Estimated by a model fitted to DFT

## Si-terminated caesium chloride-type RuSi(111) with an Os(0001) overlayer
ML-r2SCAN+rVV10 results
remark: this method has passed no lab check, and failed one on pairs that react
interface separation energy: 4.46 J m-2

## Li$_2$S(111) deposited on AgAlSe$_2$(110)
ML-r2SCAN+rVV10 results
work of separation per unit area: 0.32 J m-2

## FePd(001) deposited on tetragonal BaTiO$_3$(100)
ML-r2SCAN+rVV10 results
remark: this method failed a lab check: work of separation
work of separation per unit area: 2.65 J m-2

## Fm-3m Pd(100) on Pm-3m PrHg(110)
ML-r2SCAN+rVV10 results
work of separation per unit area: 3.82 J m-2

## W$_2$C(010) deposited on AgInSe$_2$(110)
ML-r2SCAN+rVV10 results
remark: this method failed a lab check: work of separation
work of separation per unit area: 2.12 J m-2

## Ag$_3$Sn(001) deposited on YPO$_4$(100)
ML-r2SCAN+rVV10 results
remark: this method failed a lab check: work of separation
work of separation per unit area: 0.55 J m-2

## W$_2$C(010) deposited on TaAs$_2$(20$\bar{1}$)
ML-r2SCAN+rVV10 results
work of separation per unit area: 3.37 J m-2

## Pm-3m Ni3Si(100) on Pbcn W2C(111)
ML-r2SCAN+rVV10 results
work of separation per unit area: 5.1 J m-2

## PbSe(100) deposited on BaCl$_2$(100)
ML-r2SCAN+rVV10 results
work of separation per unit area: 0.28 J m-2

## BaNiF$_6$(10$\bar{1}$0) deposited on InTaO$_4$(010)
ML-r2SCAN+rVV10 results
work of separation per unit area: 0.63 J m-2

## MgF$_2$(110) deposited on RuSb$_2$(010)
ML-r2SCAN+rVV10 results
work of separation per unit area: 0.39 J m-2

## tetragonal YSi$_2$(103) deposited on Sr$_3$Ti$_2$O$_7$(001)
ML-r2SCAN+rVV10 results
remark: this method failed a lab check: work of separation
work of separation per unit area: 0.89 J m-2